Surrogate-model predictions

crystal  symmetry  system  method  result
baddeleyite (ZrO2)  -  La_Zr–V_Zr center  ML-estimated HSE  binding energy for (La_Zr–V_Zr)^{-3} formed from La_Zr^{-1} + V_Zr^{-2} (energy released on pairing) 0.65 eV
ordered Hf0.5Zr0.5O2  Pc  P_Zr–Si_O center, chemically ordered alloy  surrogate HSE  binding energy for (P_Zr–Si_O)^{+1} formed from P_Zr^{+1} + Si_O^{0} (energy released on pairing) 2.56 eV
zinc-blende CdTe  -  As_Te–Cu_Cd center  ML-estimated HSE  binding energy for Fermi energy at the conduction band edge (energy released on pairing) -0.39 eV
cubic In2O3  -  Ca_In–Mo_In center  ML-HSE  binding energy for (Ca_In–Mo_In)^{+2} formed from Ca_In^{-1} + Mo_In^{+3} (energy released on pairing) 1.37 eV